# Properties predicted by machine learning for materials that may not exist

At the ML-r²SCAN+rVV10 with HSE06 band edges level, 1L-GeSe contacted by Ti(0001) (remark: this method failed a lab check) shows an n-type Schottky barrier of 1.15 eV. According to ML-r²SCAN+rVV10 with HSE06 band edges, 1L-BiOCl contacted by Fe(110) (remark: this method failed a lab check) has an n-type Schottky barrier of -0.40 eV.